Estimates for ideal, clean interfaces

Q: What does ML-r2SCAN+rVV10 give for cubic Mo$_{3}$Ge(100) on top of B1 ThSe(100)?
A: The work of interfacial separation is 2.32 J m⁻².

Q: What does ML-r2SCAN+rVV10 give for tetragonal NbAs(001) on top of hexagonal Nb$_{3}$Se$_{4}$(11$\bar{2}$0)?
A: The work of interfacial separation is 2.32 J m⁻².

Task: estimate the ML-r2SCAN+rVV10 result for monoclinic Cu$_{2}$SiSe$_{3}$(010) on top of cubic KHgF$_{3}$(110).
Answer: work of interfacial separation 0.95 J m⁻²

Task: estimate the ML-r2SCAN+rVV10 result for cubic Si(100) on top of spinel MgSc$_{2}$S$_{4}$(100).
Answer: work of interfacial separation 1.37 J m⁻²

Q: What does ML-r2SCAN+rVV10 give for Pm-3m Cu3Au(111) on Fm-3m SnF3(100) (remark: this method failed a lab check: work of separation)?
A: The work of interfacial separation is 0.5 J m⁻².

Q: What does ML-r2SCAN+rVV10 give for cubic PbS(111) on top of hexagonal BN(0001)?
A: The work of interfacial separation is 0.23 J m⁻².

Task: estimate the ML-r2SCAN+rVV10 result for P-3m1 Ni2In3(10-10) on P-31c Ti3O(0001).
Answer: work of interfacial separation 3.84 J m⁻²

Q: What does ML-r2SCAN+rVV10 give for Y(0001) deposited on Ta-terminated tungsten carbide-type TaN(0001) (remark: this method has passed no lab check, and failed one on pairs that react)?
A: The work of separation (WoS) is 3.53 J m⁻².

Task: estimate the ML-r2SCAN+rVV10 result for Ce(001) on YF3(111) (β-YF3 structure) (remark: this method failed a lab check: a work of adhesion's change between two substrates).
Answer: work of separation (WoS) 1.03 J m⁻²

Q: What does ML-r2SCAN+rVV10 give for orthorhombic CaAg(001) on top of L12 NbRh$_{3}$(111)?
A: The work of interfacial separation is 2.72 J m⁻².

Task: estimate the ML-r2SCAN+rVV10 result for cubic YNiBi(110) on top of tetragonal CuAlS$_{2}$(110).
Answer: work of interfacial separation 1.05 J m⁻²

Task: estimate the ML-r2SCAN+rVV10 result for body-centered cubic K(110) on top of hexagonal ScB$_{2}$(10$\bar{1}$1).
Answer: work of interfacial separation 0.93 J m⁻²

Task: estimate the ML-r2SCAN+rVV10 result for face-centered cubic Pt(111) on top of CsCl-type YAg(111).
Answer: work of interfacial separation 4.76 J m⁻²

Q: What does ML-r2SCAN+rVV10 give for tetragonal Sn(110) on top of cubic BaS(100) (remark: this method failed a lab check: work of separation)?
A: The work of interfacial separation is 0.43 J m⁻².

Task: estimate the ML-r2SCAN+rVV10 result for cubic HfN(100) on top of orthorhombic PtO$_{2}$(110) (remark: this method failed a lab check: work of separation).
Answer: work of interfacial separation 5.01 J m⁻²

Task: estimate the ML-r2SCAN+rVV10 result for tetragonal MnAl(001) on top of P-Ti$_{3}$AlC(111).
Answer: work of interfacial separation 4.1 J m⁻²